Machine-learning estimates for materials that may not exist

ML-r²SCAN run on cubic Hf (space group Im-3m), dilute Cu impurity finished: heat of solution from its element = 0.52 eV